Surrogate-model predictions

Task: estimate the ML-predicted r2SCAN result for Ti_C bound to a nearest-neighbour C vacancy with charge +2 in SiC in P63mc (4H).
Answer: hopping barrier for long-range diffusion 4.33 eV

Task: estimate the estimated r2SCAN result for the -2 state of substitutional W on the Zn sublattice diffusing with a Zn vacancy in zinc-blende ZnSe.
Answer: migration energy 1.78 eV

Task: estimate the ML-predicted r2SCAN result for Ta interstitial, q = +4 in ZrO2 in P21/c (monoclinic).
Answer: hopping barrier for long-range diffusion 2.3 eV

Q: What does ML-HSE06 give for interstitial Cd in charge state +2 in zinc-blende GaP?
A: The diffusion barrier is 0.57 eV.

Task: estimate the estimated r2SCAN result for Si migration by the interstitial mechanism in LaAlO3 in R-3c (rhombohedral, charge +4).
Answer: migration energy 2.37 eV

Q: What does ML-r2SCAN give for Pt_Ni + V_Ni complex in fcc Ni?
A: The migration barrier is 1.44 eV.

Task: estimate the estimated HSE06 result for Sb in interstitial configuration in charge state +3 in Al2O3 in C2/m (θ-phase).
Answer: energy barrier for diffusion (excluding formation) 1.52 eV

Task: estimate the ML-estimated r2SCAN result for Mg_C with a neighbouring V_C in rock-salt TiC.
Answer: rate-limiting migration barrier 4.49 eV

Q: What does ML-HSE06 give for interstitially diffusing In [+1] in BeO (wurtzite)?
A: The kinetic barrier to long-range diffusion is 0.93 eV.

Task: estimate the estimated r2SCAN result for Se_O bound to a nearest-neighbour O vacancy with charge 0 in HfO2 in P21/c (monoclinic).
Answer: activation energy for migration 3.16 eV